Rough figures, taken from calculations and perturbed at random

4H-SiC in P63mc, Be_Si-N_C pair by approximate HSE06 -> binding energy (positive if they attract) (Be_Si(-1) + N_C(+1) → Be_Si–N_C(0)) 0.75 eV